These calculated values have been blurred a little, so none is exact

## α-quartz SiO2 (P3221), Al-on-Si substitution in the first coordination shell of Cu at an interstitial site
approximate HSE06 results
ε(+1/0) measured down from the conduction band edge: 4.77 eV